Estimates for ideal, clean interfaces

ML-r2SCAN+rVV10 predicts that the BiTi$_8$O$_7$(010) [Cmmm]/TaN(100) [Fm$\bar{3}$m] interface has a work of interfacial separation of 2.2 J/m^2. ML-r2SCAN+rVV10 predicts that the Ir$_2$Si(010) [Pnma]/MgSe(100) [Fm$\bar{3}$m] interface (remark: this method failed a lab check: work of separation) has a work of interfacial separation of 1.1 J/m^2. ML-r2SCAN+rVV10 predicts that the La(0001) [P6$_3$/mmc]/Zr$_2$InN(0001) [P6$_3$/mmc] interface has a work of interfacial separation of 2.5 J/m^2. ML-r2SCAN+rVV10 predicts that the BeSe(110) [F$\bar{4}$3m]/SiC(110) [F$\bar{4}$3m] interface has a work of interfacial separation of 1.5 J/m^2. ML-r2SCAN+rVV10 predicts that the TaS$_3$(10$\bar{1}$) [P2$_1$/m]/SrIn$_2$O$_4$(101) [Pnma] interface (remark: this method failed a lab check: work of separation) has a work of interfacial separation of 0.4 J/m^2. ML-r2SCAN+rVV10 gives the TiSi$_2$(001) [Fddd]/TiSe$_2$(0001) [P$\bar{3}$m1] interface a work of interfacial separation of 1 J/m^2. ML-r2SCAN+rVV10 predicts that the GdNbO$_4$(010) [C2/c]/SrZnF$_4$(112) [I4$_1$/a] interface has a work of interfacial separation of 1.3 J/m^2. ML-r2SCAN+rVV10 predicts that the GeTe(111) [Fm$\bar{3}$m]/OsAl$_2$(101) [I4/mmm] interface has a work of interfacial separation of 2 J/m^2. ML-r2SCAN+rVV10 predicts that the LaCuO$_2$(01$\bar{1}$2) [R$\bar{3}$m]/AlNbO$_4$(001) [C2/m] interface has a work of interfacial separation of 1.3 J/m^2. ML-r2SCAN+rVV10 predicts that P63/mmc Nb2AlC(0001) on Pbcn Mo2C(101) has a work of interfacial separation of 4.9 J/m^2. ML-r2SCAN+rVV10 predicts that the NbRu(110) [P4/mmm]/Pt$_2$Si$_3$(0001) [P6$_3$/mmc] interface has a work of interfacial separation of 4.1 J/m^2. ML-r2SCAN+rVV10 predicts that the Nb$_3$Pt(111) [Pm$\bar{3}$n]/LuMg(100) [Pm$\bar{3}$m] interface has a work of interfacial separation of 3.8 J/m^2.